compound	space group	case	functional	remark	result
orthorhombic PtF4(010) on top of cubic SrTiO3(110), lattice match 2	-	-	ML-r2SCAN+rVV10 with HSE06 band edges	-	valence band step from SrTiO3 to PtF4 -0.78 eV
BiCu6Sb2Se12	P4/mmm	-	ML-r2SCAN	-	predicted VBM–CBM gap 0.00 eV
FeY7Ca12O24	P2	-	ML-r2SCAN+U	-	effective mass (holes) 10.4 m_e
AlPrGeH	P4/nmm	-	ML-HSE06	4f levels left out	predicted VBM–CBM gap 0.00 eV
KCuS4	P212121	(001) surface	ML-r2SCAN+rVV10	-	ionisation energy 4.16 eV
a-SiO2/a-HfO2 (oxide layer: 75% Ce + 25% Eu)	-	-	ML-r2SCAN	a learned potential made the glass; this method failed a lab check; the HfO2 is largely crystalline	change in threshold voltage -0.465 V
cadmium selenide	F-43m	H_i center	an ML model of the study of a defect (r2SCAN, against HSE06's band edges)	further charges may be stable	formation energy of the defect with the Fermi level at mid-gap, under growth conditions that favour it 1.34 eV
Ag3Na2CsSb2	R-3m	-	ML-r2SCAN+rVV10	-	formation energy from the elements -0.36 eV atom⁻¹
ZrO2(−111) (baddeleyite structure) with an Os(0001) overlayer	-	-	ML-r2SCAN+rVV10 with HSE06 band edges	-	n-type Schottky barrier 1.95 eV
Mn2SrAs2	P-3m1	neutral v_Sr center, strontium chemical potential at its upper limit	ML-r2SCAN	-	ΔE_f 3.76 eV
1L PtTe2/Pt3Sn(111)	-	-	ML-r2SCAN+rVV10	-	unrelaxed W_sep 1.41 J/m2
SnGa2CaN4	Pca21	-	ML-r2SCAN	-	optical dielectric constant 5.88
Si0.54Al0.36B0.1O0.71N0.71 glass	-	-	ML-r2SCAN	a learned potential made the glass	static relative permittivity ε_r 7.5
HfGd3N2(10-10) slab	P63/mmc	-	ML-r2SCAN+rVV10	-	surface energy per unit area 1.30 J/m2
β-(Al0.125Ga0.875)2O3/β-Al0.75In0.5Ga0.75O3 heterojunction, coherently strained to (−201)-oriented β-Al1.5In0.25Ga0.25O3	-	-	an ML model of a dielectric-dependent hybrid+SOC	this method failed a lab check	conduction band step from β-Al0.25Ga1.75O3 to β-Al0.75In0.5Ga0.75O3 -0.03 eV
Sr2NbO4	I4/mmm	(102) surface	ML-r2SCAN	-	surface energy per unit area 0.97 J/m2